compound, space group, case, theory, result
TaV2O6, "Pc, monoclinic", 300 K, ML-r2SCAN, median lifetime (heat carriers) 12 ps
Y3P2Sb, P-3m1, -, ML-r2SCAN, wavelength (dip in reflectance) 539 nm
CdPt2O4, Fd-3m, -, ML-r2SCAN, isochoric specific heat at 298 K 0.24 J/(g K)
Cu2InTe2, "I4/mmm, tetragonal", -, ML-r²SCAN+rVV10, absorption of a small sphere in water (700 to 1350 nm) 8.0 μm²/μm³
ordered GeSe0.5S1.5, "Cm, monoclinic", -, ML-HSE06, predicted band gap with spin-orbit coupling 2.6 eV
Y2MgNi2, "Immm, orthorhombic", -, ML-r2SCAN, states at the Fermi level 0.68 per eV per atom
La2PdZn, "P21/m, monoclinic", -, ML-r2SCAN, width of hyperbolic range 0.00 eV
LiGaAs2O7, C2, at 300 K, ML-r2SCAN, isochoric heat capacity 2.6 MJ/(m³ K)